Machine-learning estimates, not calculations

| formula | theory | remark | work of separation [J m-2] |
|---|---|---|---|
| Ce(001)/TaB(101) (CrB type) interface | ML-estimated r2SCAN+rVV10 | this method has passed no lab check, and failed one on pairs that react | 3.4 |
| rock-salt ErAs(100) on cubic HfPdSn(100) | ML-estimated r2SCAN+rVV10 | this method failed a lab check: work of separation | 1.6 |
| fcc Th(110) on orthorhombic YF$_{3}$(101) | ML-estimated r2SCAN+rVV10 | this method failed a lab check: work of separation | 0.9 |
| Fm-3m Au(110) on R-3m RbHoS2(0001) | ML-estimated r2SCAN+rVV10 | this method failed a lab check: work of separation | 0.4 |
| cubic FeNi$_{3}$(100) on orthorhombic SrSn(010) | ML-estimated r2SCAN+rVV10 | - | 1.8 |
| P4/nmm ZrS(001) on P21/m NbSe3(001) | ML-estimated r2SCAN+rVV10 | - | 0.6 |
| rutile IrO$_{2}$(101) on CsCl-type YbIn(111) | ML-estimated r2SCAN+rVV10 | - | 3.4 |
| cubic Ba$_{3}$SnO(100) on SiO$_{2}$(001) (P4$_{1}$2$_{1}$2) | ML-estimated r2SCAN+rVV10 | this method failed a lab check: work of separation | 2.3 |
| Fm-3m Pd(111) on F-43m BeS(100) | ML-estimated r2SCAN+rVV10 | this method failed a lab check: work of separation | 1.9 |
| TiN(001)/GaN(10−10) (wurtzite type) interface | ML-estimated r2SCAN+rVV10 | this method failed its lab check | 1.2 |
| scheelite-type ZrGeO$_{4}$(001) on cubic RuGe(100) | ML-estimated r2SCAN+rVV10 | - | 1.3 |
| Pm-3m TmIn3(110) on I4/mmm Na2HgO2(110) | ML-estimated r2SCAN+rVV10 | this method failed a lab check: work of separation | 1.7 |
| monoclinic MgWO$_{4}$(010) on tetragonal CdSiAs$_{2}$(110) | ML-estimated r2SCAN+rVV10 | - | 0.2 |
| rhombohedral Sr$_{2}$NI(10-14) on orthorhombic FeP$_{2}$(010) | ML-estimated r2SCAN+rVV10 | - | 0.6 |
| hexagonal Pt$_{2}$B(0001) on α2-Ti$_{3}$Al(0001) | ML-estimated r2SCAN+rVV10 | - | 5.3 |
| hexagonal TaSi$_{2}$(0001) on α-Ti$_{3}$SiC$_{2}$(0001) | ML-estimated r2SCAN+rVV10 | - | 4.8 |
| I4/mcm Hf2Si(211) on Pm-3m RuAl(110) | ML-estimated r2SCAN+rVV10 | - | 4.4 |
| Pm-3m LaZn(110) on Pm-3m SrTiO3(100) | ML-estimated r2SCAN+rVV10 | this method failed a lab check: work of separation | 2.3 |
| Sr(001)/AlF$_{3}$(11−20) (rhombohedral trifluoride type) interface | ML-estimated r2SCAN+rVV10 | this method failed a lab check: a work of adhesion's change between two substrates | 0.6 |
| tetragonal MoSi$_{2}$(001) on hexagonal PdTe(10-10) | ML-estimated r2SCAN+rVV10 | - | 1.7 |
| cubic ZrMo$_{2}$(100) on cubic FeS$_{2}$(100) | ML-estimated r2SCAN+rVV10 | this method failed a lab check: work of separation | 3.9 |
| monoclinic TaSe$_{3}$(10-2) on fcc Pb(100) | ML-estimated r2SCAN+rVV10 | - | 0.7 |
| body-centered tetragonal In(001) on monoclinic Hf$_{2}$Te(001) | ML-estimated r2SCAN+rVV10 | - | 1 |
| Tl(0001) on MgCO3(10−14) (calcite structure) | ML-estimated r2SCAN+rVV10 | this method failed a lab check: a work of adhesion's change between two substrates | 0.4 |